# Machine-learning estimates for materials that may not exist (not simulated directly)

ML-DFT (r2SCAN) gives AgAl2Sn (P4/mmm) a plasma frequency of 8.92 eV. ML-DFT (r2SCAN) gives Sc3Cr2Zr7 (C2) a plasma frequency of 1.69 eV. ML-DFT (r2SCAN) predicts that AlIn3Fe6Ge4 (Fmmm) has a plasma frequency of 2.00 eV. ML-DFT (r2SCAN) predicts that Ti3Mo2V (Cmmm) has a plasma frequency of 3.65 eV. ML-DFT (r2SCAN) gives ScAgGa2 (I4/mmm) a plasma frequency of 5.16 eV. ML-DFT (r2SCAN) gives La6Mg7ScSi2Au (I-4m2) a plasma frequency of 1.85 eV. ML-DFT (r2SCAN) predicts that MnGe4P4 (P1) has a plasma frequency of 1.78 eV. ML-DFT (r2SCAN) predicts that Sc3HfGeSi7 (Pmm2) has a plasma frequency of 4.50 eV. ML-r2SCAN+rVV10 predicts that Ba3Sr2Sc5Se10 (C2/m) has a plasma frequency of 2.81 eV. ML-DFT (r2SCAN) predicts that FeTaGe (I4/mmm) has a plasma frequency of 3.16 eV. ML-DFT (r2SCAN) predicts that Zr24Ti4Ga7Sn (P-62m) has a plasma frequency of 1.83 eV. ML-DFT (r2SCAN) predicts that PdRhIr2Al4 (R-3m) has a plasma frequency of 4.99 eV. ML-DFT (r2SCAN) predicts that ThRh2B2C (I4/mmm) has a plasma frequency of 4.22 eV. ML-r2SCAN+rVV10 gives Sc7Fe2Te2 (Imm2) a plasma frequency of 1.29 eV. ML-DFT (r2SCAN) gives Ca2Pt2Cu (Immm) a plasma frequency of 4.56 eV. ML-DFT (r2SCAN) predicts that Nb2C (Pbcn) has a plasma frequency of 2.70 eV.